Output of a DFT surrogate (not calculations).

A nitrogen vacancy (V$_\text{N}$) in PNF$_{2}$ in Cmc2$_{1}$, no. 36 was studied in ML-DFT-HSE06 (remark: further charges may be stable), where its (0/1-) level relative to the valence band maximum equals 4.04 eV.
Within ML-r2SCAN+rVV10 with HSE06 band edges, a scandium-on-hafnium substitution (Sc$_\text{Hf}$) in HfO$_{2}$ in P$\bar{3}$m1, no. 164 (remark: further charges may be stable) is found to have a (0/1-) level relative to the valence band maximum of 0.97 eV.
A tantalum self-interstitial (Ta$_\text{i}$) in Ba$_{3}$Mg$_{6}$Ta$_{3}$N$_{11}$ in Pm, no. 6 was studied in ML-r2SCAN with HSE06 band edges (remark: further charges may be stable), where its (0/1-) level relative to the valence band maximum equals 2.99 eV.
Within ML-r2SCAN with HSE06 band edges, a europium-on-bismuth substitution (Eu$_\text{Bi}$) in Bi$_{2}$S$_{3}$ in Pccn, no. 56 (remark: further charges may be stable) is found to have a (0/1-) level relative to the valence band maximum of 0.96 eV.
A tungsten vacancy (V$_\text{W}$) in WMoS$_{4}$ in P$\bar{6}$m2, no. 187 was studied in ML-DFT-HSE06 (remark: further charges may be stable), where its (0/1-) level relative to the valence band maximum equals 0.48 eV.
Within ML-r2SCAN with HSE06 band edges, a silicon-on-vanadium substitution (Si$_\text{V}$) in Tl$_{2}$V$_{4}$O$_{11}$ in C2/m, no. 12 (remark: further charges may be stable) is found to have a (0/1-) level relative to the valence band maximum of 1.10 eV.
A chlorine-on-oxygen substitution (Cl$_\text{O}$) in krieselite (Al$_{2}$GeO$_{4}$F$_{2}$) was studied in ML-r2SCAN with HSE06 band edges (remark: further charges may be stable), where its (0/1-) level relative to the valence band maximum equals 5.05 eV.
A nitrogen vacancy (V$_\text{N}$) in Hf$_{2}$N$_{2}$O in Immm, no. 71 was studied in ML-DD-RSH-CAM (remark: further charges may be stable), where its (0/1-) level relative to the valence band maximum equals 3.77 eV.
A cerium-on-zinc substitution (Ce$_\text{Zn}$) in Cd$_{3}$ZnSe$_{4}$ in P$\bar{4}$3m, no. 215 was studied in ML-DFT-HSE06 (remark: further charges may be stable), where its (0/1-) level relative to the valence band maximum equals 2.26 eV.
Within ML-r2SCAN with HSE06 band edges, a lithium-on-zinc substitution (Li$_\text{Zn}$) in Mg$_{8}$Zn$_{7}$GeSi$_{16}$As$_{32}$ in I$\bar{4}$, no. 82 (remark: further charges may be stable) is found to have a (0/1-) level relative to the valence band maximum of 0.11 eV.
Co on Sc's site in Sr2ScGaS5 in Cmc21 was studied in ML-r2SCAN with HSE06 band edges (remark: further charges may be stable), where its (0/1-) level relative to the valence band maximum equals 1.17 eV.
A nitrogen-on-phosphorus substitution (N$_\text{P}$) in IrP$_{2}$ in P2$_{1}$/c, no. 14 was studied in ML-DFT-HSE06 (remark: further charges may be stable), where its (0/1-) level relative to the valence band maximum equals 1.10 eV.